# Approximate values from a learned model for known or invented materials (not calculations)

PbMnTeO6 (space group P312) by ML-r2SCAN+U -> valence-band density-of-states effective mass 0.9 m0
RbMgBr3 (space group No. 14) by ML-r2SCAN+rVV10 -> valence-band density-of-states effective mass 7 m0
KTcH2Br8 (space group No. 12) by ML-r2SCAN+rVV10 -> valence-band density-of-states effective mass 3.7 m0
Tl2PbTeCl2 (space group No. 139) by ML-r2SCAN+rVV10 -> valence-band density-of-states effective mass 0.5 m0